crystal & symmetry & case & method & remark & result \\
\hline
olivine-structured Mg$_2$SiO$_4$(100) covered by Ag(001) & - & - & ML-r2SCAN+rVV10 with HSE06 band edges & - & n-type Schottky barrier height 3.5 eV \\
Mg$_5$Ag & P-62m & - & ML-r2SCAN & - & formation energy from the elements -0.1 eV atom⁻¹ \\
PaPb$_2$Rb$_3$Se$_6$ & C2/m & (110)-oriented surface & ML-r2SCAN+rVV10 & - & surface energy 0.4 J m⁻² \\
ScZn6YGa16 & Cmm2 & (011) surface & ML-RPBE & - & energy of hydrogen adsorption with the revised Perdew–Burke–Ernzerhof (RPBE) functional 0.1 eV \\
Al$_{0.9375}$Ga$_{0.0625}$As$_{0.5}$P$_{0.5}$/Si$_{0.03125}$Ge$_{0.96875}$ heterojunction, strained to GaAs$_{0.4375}$P$_{0.5625}$ (001) & - & - & ML-HSE06 + SOC & this method failed a lab check & conduction band discontinuity ΔE$_c$ (positive if higher in Si$_{0.03125}$Ge$_{0.96875}$) 0.3 eV \\
PbUO$_4$ (lead uranate) & Pbcm & bismuth atom occupying a lead lattice site, growth conditions giving the lowest defect formation energy & ML-r2SCAN with HSE06 band edges & further charges may be stable & formation energy with the Fermi level at midgap 0.0 eV \\
Pt$_8$Mg & I4/mmm & - & ML-r2SCAN & - & formation energy from the elements -0.3 eV atom⁻¹ \\
Mg2SiO4 & Imma & C on O's site & ML-HSE06 & further charges may be stable & (1+/0) thermodynamic transition level above the valence band edge 2.7 eV \\
Nb$_2$ThLuB$_4$ & Cm & (001)-oriented surface & ML-r2SCAN & - & surface energy 1.5 J m⁻² \\
CsPbF$_3$(100) [Pm-3m]/InN(0001)A [P6$_3$mc] interface & - & - & ML-r2SCAN+rVV10 with HSE06 band edges & - & valence band discontinuity ΔE$_v$ (positive if higher in CsPbF$_3$) 0.3 eV \\
ZnMgGeS$_4$ & I-4 & phosphorus atom occupying a sulfur lattice site & ML-HSE06 & further charges may be stable & (0/1-) thermodynamic transition level above the valence band edge 1.8 eV \\
GaAs$_{0.6875}$P$_{0.3125}$/ZnSe heterojunction, strained to GaAs (001) & - & - & ML-HSE06 + SOC & this method failed a lab check & valence band discontinuity ΔE$_v$ (positive if higher in GaAs$_{0.6875}$P$_{0.3125}$) 0.8 eV \\
I4/m Ti5Se4(110) on Fm-3m SrS(100) & - & - & ML-r2SCAN+rVV10 with HSE06 band edges & this method failed a lab check & n-type Schottky barrier height 0.9 eV \\
MoTe$_2$ monolayer/Au(110) & - & - & ML-r2SCAN+rVV10 with HSE06 band edges & this method failed a lab check & n-type Schottky barrier height 0.5 eV \\
a-Si$_{0.81}$Y$_{0.11}$Sr$_{0.08}$O$_{1.073}$N$_{0.528}$ & - & - & ML-r2SCAN & a learned potential made the glass & estimated electronic band gap taking tail states into account 3.6 eV \\
a-Si$_{59}$C$_{25}$N$_{16}$ (ρ = 2.381 g/cm³) & - & - & ML-r2SCAN+rVV10 & a learned potential made the glass & Young's modulus of elasticity 157 GPa \\
C16H12PtW2O6 & P21/c & - & ML-r2SCAN+rVV10 & - & bulk modulus K 13 GPa \\
Os$_4$PdMn$_5$ & C2/m & (001)-oriented surface & ML-r2SCAN & - & work function 4.3 eV \\
Sr12As6N & R-3 & (01-12) surface & ML-r2SCAN & - & surface energy 0.5 J m⁻² \\
MgS0.9375Te0.0625/AlAs0.3125P0.6875 on Ge(110) & - & - & ML-HSE06 + SOC & this method failed a lab check & valence band discontinuity ΔE$_v$ (positive if higher in MgS$_{0.9375}$Te$_{0.0625}$) -1.3 eV \\
GaSm$_3$S$_6$ & Pnnm & - & ML-r2SCAN & - & electron band mass 0.5 mₑ \\
Rh(111) on Al-ended Ti3AlC2(0001) (312 MAX structure) & - & - & ML-r2SCAN+rVV10 & this method failed a lab check & work of separation (WoS) 4.9 J m⁻² \\
Ba3Cu3Au & Imm2 & - & ML-r2SCAN & - & modulus of rigidity (G) 12 GPa \\
In$_{0.625}$Al$_{0.3125}$Ga$_{0.0625}$P/Hg$_{0.5}$Zn$_{0.375}$Mg$_{0.125}$S heterojunction, strained to In$_{0.425}$Ga$_{0.575}$As (110) & - & - & ML-HSE06 + SOC & this method failed a lab check & conduction band discontinuity ΔE$_c$ (positive if higher in Hg$_{0.5}$Zn$_{0.375}$Mg$_{0.125}$S) -0.9 eV \\
Ca2CrN3 & P-1 & (001) surface, from the bulk band edges & ML-HSE06 & - & VBM depth below vacuum 4.6 eV \\
amorphous Al71Cu18Si11 oxide & - & - & ML-r2SCAN+rVV10 & a learned potential made the glass & Young's modulus of elasticity 135 GPa \\
Bi (elemental bismuth) & R-3m & Ir as a dilute alloying solute & ML-r2SCAN+rVV10 & - & impurity solution energy relative to its pure element 1.9 eV \\
Pb contact on AlAs(110) & - & - & ML-r2SCAN & - & interface energy E$_{int}$ 0.8 J m⁻² \\
LiGaS2 & I-42d & - & ML-r2SCAN & - & electron band mass 0.4 mₑ \\
WBa$_2$KO$_4$N & P-1 & - & ML-r2SCAN & - & modulus of rigidity (G) 27 GPa \\
Sn (elemental tin) & I4$_1$/amd & Pb as a dilute alloying solute & ML-r2SCAN & - & impurity solution energy relative to its pure element 0.2 eV \\
VCr$_2$Na$_3$O$_6$ & C2/m & - & ML-r2SCAN+U & - & electron band mass 8 mₑ \\